1. CdHfO3·H2O in Amm2: ML-r²SCAN+rVV10 shear modulus 43.6 GPa